Estimates, from a fitted model

Columns: ML-estimated highest Γ-point phonon frequency [cm⁻¹]; ML-estimated room-temperature thermal conductivity [W/(m K)]; ML-estimated melting point [kelvin]; ML-estimated heat of formation [eV per atom]; ML-estimated volume per atom [Å³]
K$_4$Ru$_2$OBr$_{10}$ [No. 139], 450 0.59 658 -1.22 30
NdFe3(BS3)4, 860 2.26 1229 -0.83 17.6
Gd$_{0.94}$Eu$_{0.06}$H$_3$O$_3$, 3400 2.87 960 -2.09 9.0
chlorine pentafluoride, 880 1.09 163 -0.71 15.0
Rb$_3$Ge$_2$I$_9$, 200 0.383 689 -0.94 42
EuNaFe$_2$F$_9$, 610 2.01 1103 -3.06 13.2
EuAl$_3$In$_4$O$_{12}$, 770 4.53 1961 -2.70 11.2
AuON, 1400 2.72 551 0.25 16.0
NaEu2I5, 140 0.73 894 -1.79 40
K0.98Ca0.02Mn0.03Zn0.01FeS1.97, 410 3.22 1137 -1.00 25
CeMo$_6$S$_8$, 430 2.41 1692 -1.01 18.3
BaGeN$_2$, 820 5.9 1734 -0.75 16.3
CrCs(PS$_3$)$_2$, 640 1.30 1088 -0.78 25
tantalum pentaiodide [No. 12], 210 0.73 661 -0.48 39
Lu$_2$MgSnO$_6$, 690 4.14 2423 -3.17 11.9
PrCo3OF10, 680 2.20 1091 -2.68 12.6